Values estimated by a neural network for real and hypothetical materials:

## Ca8In2Sn in C2/m
ML-r2SCAN results
estimated band gap E_g: 0.00 eV

## Ba2Ag2ZnO2Se2 in Cmce, (100) surface
ML-r2SCAN results
specific surface energy: 0.64 J/m2

## Li6Rh2In in R-3m
ML-r2SCAN results
ħω_p: 4.61 eV

## tetragonal ZnF2(100)/Ca2TiO4(001) (I4/mmm)
ML-r²SCAN+rVV10 with HSE06 band edges results
barrier height for holes going from ZnF2 to Ca2TiO4: -2.56 eV

## Ba2TiSeS3 in Immm
ML-r²SCAN+rVV10 results
enthalpy of formation: -2.09 eV per atom

## Hf in P6_3/mmc, dilute Mn dopant
ML-r2SCAN results
solution enthalpy referenced to the pure solute element: 0.42 eV

## Ni2Ge on diamond(110)
ML-r2SCAN results
interfacial energy: 4.00 J/m2

## Na3AmSb2O6 in P1
ML-r2SCAN results
enthalpy of formation: -1.97 eV per atom

## hexagonal Nb4AlC3(0001)/rhombohedral InF3(01-12)
ML-r²SCAN+rVV10 with HSE06 band edges results
remark: this method failed a lab check
Schottky barrier height for electrons: 0.23 eV

## Ni73P14B13 metallic glass
ML-r2SCAN results
remark: a learned potential made the glass; the modulus is about 15% above a fully relaxed glass's
elastic modulus: 126 GPa

## HfZn3Sn2O9 in P2_1/c
ML-r²SCAN+U results
effective mass (holes): 3.7 m0

## KCuNi3Se2S2 in P4mm
ML-r²SCAN+rVV10 results
G-modulus: 19.8 GPa

## AlAu gate on a-Al2O3, with 2 interfacial O atoms per nm²
ML-r2SCAN results
remark: a learned potential made the glass; this method failed a lab check
metal gate effective work function: 4.13 eV

## La3Be6InCu6Pd in P-3
ML-r2SCAN results
ħω_p: 3.61 eV

## ScHfPS in R3m
ML-r2SCAN results
bulk modulus K: 123 GPa

## amorphous Co70Zr30
ML-r2SCAN results
remark: a learned potential made the glass
density: 8.05 g/cc